Compound; Symmetry; Theory; Result
a-Mg0.5Al0.32Si0.1Ti0.08O1.34; -; an ML model of a learned potential; dens. 2.94 g/cm^3
CsNaTeOF6; Cmc21; ML-HSE; predicted electronic band gap 5.30 eV